Estimates, from a fitted model

# ML-estimated electrical resistivity [μΩ-cm]; ML-estimated highest optical phonon frequency [cm⁻¹]; ML-estimated volume per atom [Å³]
MoSi: 54, 449, 14.00
DyNi2Rh2C: 67, 596, 13.37
V0.92Nb0.08As: 271, 310, 15.39
Mn11Ge8: 223, 321, 14.03
Ce5Sb2.76Bi0.24: 365, 156, 31.0
ScV6Pb6: 157, 293, 19.38
LaFePS: 300, 385, 19.75
Lu20Fe11: 122, 191, 22.1